Surrogate-model predictions

| Compound | Symmetry | Case | Theory | Remark | Result |
|---|---|---|---|---|---|
| alpha-quartz silica | P3_221 | hydrogen interstitial complexed with yttrium substituting for silicon | ML-predicted HSE06 | - | E_b ((Y_{Si}-H_{i})^{•} from Y_{Si}^{×} + H_{i}^{•}, positive means attraction) 1.35 eV |
| wurtzite GaN | P63mc | Cl on N's site next to Si on Ga's site | surrogate HSE06 | - | E_b ((Cl_{N}-Si_{Ga})^{•••} from Cl_{N}^{••} + Si_{Ga}^{•}, positive means attraction) -1.36 eV |
| diamond-cubic carbon | - | diffusion of the Re_{C}-V_{C} complex, 1- charge state | estimated HSE06 | - | migration barrier 7.63 eV |
| tetragonal germanium dioxide | - | germanium-site vacancy complexed with iron substituting for germanium | ML-estimated HSE06 | - | E_b ((Fe_{Ge}-V_{Ge})^{••} from Fe_{Ge}^{••} + V_{Ge}^{×}, positive means attraction) 0.99 eV |
| hafnium oxide | Pca2_1 | silicon substituting for oxygen complexed with aluminum substituting for hafnium | surrogate HSE06 | - | E_b (neutral defects, positive means attraction) 3.59 eV |
| 3C-SiC | F-43m | interstitial H next to interstitial Na | surrogate HSE06 | - | E_b ((H_{i}-Na_{i})^{×} from H_{i}′ + Na_{i}^{•}, positive means attraction) 0.89 eV |
| wurtzite AlN | P63mc | O on N's site next to Sr on Al's site | ML-HSE06 | - | E_b ((O_{N}-Sr_{Al})^{••} from O_{N}^{•} + Sr_{Al}^{•}, positive means attraction) 0.56 eV |
| zinc oxide | - | nitrogen interstitial complexed with phosphorus substituting for oxygen | ML-predicted HSE06 | shallow levels aren't counted | E(+2/+1) - E_VBM 1.09 eV |
| c-boron nitride | - | nickel interstitial complexed with phosphorus substituting for boron | ML-estimated HSE06 | shallow levels aren't counted | E(+3/+2) - E_VBM 1.05 eV |
| silicon | - | vanadium interstitial complexed with a phosphorus substitutional | ML-predicted HSE06 | shallow levels aren't counted | E(+1/0) - E_VBM 0.82 eV |
| θ-alumina | C2/m | fluorine interstitial complexed with lanthanum substituting for aluminum | ML-predicted HSE06 | shallow levels aren't counted | E(0/-1) - E_VBM 1.62 eV |
| C-type yttrium oxide | - | tellurium substituting for oxygen complexed with gallium substituting for oxygen | ML-HSE06 | - | E_b ((Ga_{O}-Te_{O})^{•••••} from Ga_{O}^{•••••} + Te_{O}^{×}, positive means attraction) 1.49 eV |